Estimates, from a fitted model

Each compound, then its ML-estimated average atomic volume [Å³]
H₁₀WS₄N₂O₂ | 12.55
Mo3Ir9S22 | 16.80
K₂Nb₂HP₇O₂₄ | 14.32
NaB₆ | 9.71
K₅As₂FeO₇ | 17.75
RbNiI3 | 35.3
P1̄ F₁₀NbTa | 14.72
In₂Zn₀.₁₁Hg₀.₈₉Se₄ | 27.9
Sr₃Mg₇Ti₂O₁₄ | 11.59
WSCl₃.₇F₀.₃ | 26.4
Ho₀.₉₂Tb₀.₀₈Ga₂ | 20.6
NaYC8O8 | 12.45
Ti₂SB | 13.09
F2Ga3K9O32Ti12 | 13.58
ErHfSb | 24.2
Ag₅Ge₂HN₄ | 14.06